The following values are all machine-learning estimates of the named functional's results, rather than calculations or measurements. Some random noise has been added.

We consider F at an interstitial site where ScAs (rock salt) meets Ge(001) (remark: an idealized interface), for which the ML-r2SCAN segregation energy (energy change on moving the dopant from inside the semiconductor to its most stable interface site) is -1.8 eV.
The short answer is that the ML-r2SCAN segregation energy (negative when the best interface site is more stable than a site inside the semiconductor) for one S atom in an interstitial position at the interface of Si(110) with an overlayer of WGe2 (remark: an idealized interface) is about -2.1 eV.
The entry for Se on the Si sublattice at the interface between Ni5Ga3 and Si(001) (remark: an idealized interface) records the ML-r2SCAN interface segregation energy (lowest-energy interface site minus semiconductor bulk site) as about -1.4 eV.
The predicted segregation energy (best interface site versus semiconductor bulk, negative values favour pile-up) for an interface between Na and Ge(110) containing O at an interstitial site (remark: an idealized interface), using ML-r2SCAN, is -2.33 eV.
If ML-r2SCAN is used for the Pd_i defect at the interface that Si(110) forms with Ca (remark: an idealized interface), the resulting segregation energy (minimum dopant energy over interface sites minus its energy within the semiconductor) is -2.19 eV.
For one Hf atom in an interstitial position at the interface that Ge(111) forms with Pt (remark: an idealized interface), ML-r2SCAN gives the bulk-to-interface transfer energy (dopant energy at the best interface site minus that in the semiconductor) as -4.02 eV.
